Estimates, from a fitted model

TmTeAs's ML-estimated longitudinal sound velocity is 3.8 km s⁻¹.